crystal, space group, functional, "average lattice thermal conductivity κ_L at 300 K without isotope scattering (Boltzmann transport equation, r2SCAN) [W m⁻¹ K⁻¹]"
AgBr₅K₂Pb, Cmc2₁, ML-r²SCAN, 0.34
BaOPbTe, C2/m, ML-r²SCAN, 1.21